Estimates, from a fitted model

Columns: ML-estimated C33 [GPa]; ML-estimated coefficient of thermal conductivity [W/(m K)]; ML-estimated mean atomic volume [Å³/atom]; ML-estimated energy of formation [eV/atom]
Ti₀.₃Sn₀.₇Se₂ 43.1 1.98 25 -0.65
Hg₂Y₃ 86 10.5 27 -0.50
CGa₂LuNi₂ (I4/mmm, tetragonal) 218 18.5 13.5 -0.50
Cu₃Ge₂O₁₃Y₄ 235 3.73 12.0 -2.6
ZnH2 49.0 5.01 11.1 0.04
CsErPb2Se4 62 0.56 31 -1.2
Ag2In17 59 47.8 25 -0.05
YNi2N2C 304 15.2 11.2 -0.55
LiB6 304 48.1 8.0 -0.25
BaCo₂Sb₁.₂₅V₀.₇₅O₈ 110 2.24 13.0 -2.0
BeGd₆O₁₇Re₂ 208 2.02 12.5 -3.1
InK 27.9 1.28 36 -0.22
Fe₅Ta₄ 345 6.8 13.9 -0.16
N₂₂P₆Sn₉ 298 13.1 12.1 -0.22
I4/mmm TaSn3 170 10.0 23 -0.09